Surrogate-model predictions

At the ML-estimated HSE06 level, Mo substituting for Hf paired with Ta substituting for Hf in ferroelectric orthorhombic hafnia shows an E_bind ((Mo_Hf–Ta_Hf)⁻² from Mo_Hf⁻¹ + Ta_Hf⁻¹, positive = bound) of 0.38 eV.

At the ML-predicted HSE06 level, interstitial F next to interstitial Ni in 4H-SiC in P63mc (remark: shallow levels aren't counted) shows a (+1/0) defect level below the bottom of the conduction band of 2.16 eV.

According to ML-predicted HSE06, N on O's site next to interstitial Ni in bixbyite In2O3 in Ia-3 has an E_bind (neutral pair from neutral constituents, positive = bound) of 1.54 eV.

According to estimated r2SCAN, B-vacancy-assisted migration of B-site Ba in zinc-blende boron nitride in No. 216 (q = -4) has a migration barrier of 3.86 eV.